Estimates, from a fitted model

Each compound, then its ML-estimated energy gap [eV]
K6Ga2Pt3I24 1.41
IN 2.05
Ag3Er2RbS5 2.38
ZnSe0.96O0.04 2.51
CsInSiO4 4.57
KEuSnS4 [P2_1] 1.49
Cu0.5GePb1.75S1.6O2.4 1.85
RbCeSnS4 2.24
Ga0.9In0.1As0.173Sb0.827 0.62
CaMgGeO4 5.61
Pr2B2SeO9 [P-1] 4.77
BiI0.9Cl2.1 2.48
SrTi0.25Zr0.75O3 3.87
Li3PrSb2 0.53
Rb6Na3La3Fe2Cl22 3.23
Zr2TeRuS7 1.10